Properties predicted by machine learning for real and hypothetical materials:

- GaAs1−xSbx (x = 0.125)/GaP1−xSbx (x = 0.4375) heterojunction on GaAs(001): ML-HSE06 + SOC (remark: this method failed a lab check) VBM of the first layer relative to the second layer -0.11 eV
- Sc2Pt5Au in Pbam: ML-DFT (r2SCAN) predicted band-gap energy 0.00 eV
- cubic Sr2ZnMoO6: ML-hybrid DFT (HSE06) electronic contribution to the dielectric constant 4.47
- Sc8Co7GeTe7Se in P-6m2, no. 187: ML-hybrid DFT (HSE06) predicted band-gap energy 0.00 eV
- Cs2PoCl6 in Fm-3m, at 300 K: ML-r²SCAN+rVV10 isotope-pure lattice thermal conductivity (LTC) 0.62 W m⁻¹ K⁻¹
- TiNi2Ga–CdS (0001) interface: ML-DFT (r2SCAN) interfacial energy γ -0.17 J/m²
- RbTcO2F4 in P-421m, no. 113: ML-r²SCAN and r²SCAN+rVV10 electronic contribution to the dielectric constant 2.47
- Ti5HgB8 in R-3m: ML-DFT (r2SCAN) shear elastic modulus 162 GPa